Approximate values: calculated results with some random noise added.

The entry for Pt migration by the interstitial mechanism in CdTe (F-43m, zinc-blende, charge 0) records the approximate DFT-HSE06 migration barrier in all three dimensions as about 0.67 eV.
When Sb diffusing interstitially in Y3Al5O12 (yttrium aluminium garnet) (Ia-3d, garnet, q = -1) (remark: In r2SCAN a form with the displaced host atom further from the guest, or the host further rearranged, lies up to 0.4 eV below the lowest compact form; The lowest form's or the saddle's largest moves, in the smaller cell and then in HSE06, add up to over 0.8 Å, so HSE06's value is less sure) is treated with approximate DFT-r2SCAN, the migration barrier in all three dimensions is 0.5 eV.
The entry for In diffusing interstitially in GeO2 (germanium(IV) oxide) (P3_121, α-quartz, q = +1) (remark: The lowest form's or the saddle's largest moves, in the smaller cell and then in HSE06, add up to over 0.8 Å, so HSE06's value is less sure) records the approximate DFT-r2SCAN [0 0 1] migration barrier as 0.66 eV.
Modelling Pt diffusing interstitially in CdTe (cadmium(II) telluride) (F-43m, zinc-blende, q = 0) with approximate DFT-HSE06, one finds that the migration barrier in all three dimensions is about 0.7 eV.
The approximate DFT-HSE06 result for the [0 0 1] migration barrier of B migration by the interstitial mechanism in TiO2 (P42/mnm, rutile, charge +3) is 0.74 eV.
We report the approximate DFT-HSE06 [0 0 1] migration barrier for Mn diffusing interstitially in Si3N4 (trisilicon tetranitride) (P6_3/m, β-phase, q = 0, unpaired electrons: 3) as 0.9 eV.
At the approximate DFT-HSE06 level, the migration barrier in all three dimensions for La migration by the interstitial mechanism in GaP (F-43m, zinc-blende, charge +3) is 1.30 eV.
The approximate DFT-r2SCAN functional places the migration barrier in all three dimensions for Au diffusing interstitially in MgO (magnesium monoxide) (Fm-3m, rock-salt, q = +1) at about 0.30 eV.
In the approximate DFT-HSE06 description of N diffusing interstitially in La2O3 (lanthanum sesquioxide) (P-3m1, hexagonal, q = +3), the energy barrier for migration within the (0 0 1) plane is 0.94 eV.
Modelling Be diffusing interstitially in Cu2O (red copper oxide) (Pn-3m, cuprite, q = +2) (remark: In r2SCAN a form with the displaced host atom further from the guest, or the host further rearranged, lies up to 0.1 eV below the lowest compact form; The lowest form's or the saddle's largest moves, in the smaller cell and then in HSE06, add up to over 0.8 Å, so HSE06's value is less sure) with approximate DFT-HSE06, one finds that the migration barrier in all three dimensions is 0.14 eV.
